Learned estimates of DFT results for real and hypothetical materials (not calculations).

[ML-r2SCAN with HSE06 band edges] CuNbPtS4 (I-4), Pt vacancy (remark: further charges may be stable): ε(0/−) − Ev = 0.6 eV
[ML-DD-RSH-CAM] tetragonal ordered Mg₀.₅Zn₀.₅Se (I-42d), zinc-on-selenium antisite (ZnSe) (remark: further charges may be stable): ε(0/−) − Ev = 3.4 eV
[ML-DD-RSH-CAM] rhombohedral NaPF₆ (R-3), fluorine vacancy (VF) (remark: further charges may be stable): ε(0/−) − Ev = 9.3 eV
[ML-r2SCAN+rVV10 with HSE06 band edges] orthorhombic HgBaSe₂ (Pmc2₁), potassium-for-barium substitution (KBa) (remark: further charges may be stable): ε(0/−) − Ev = 0.2 eV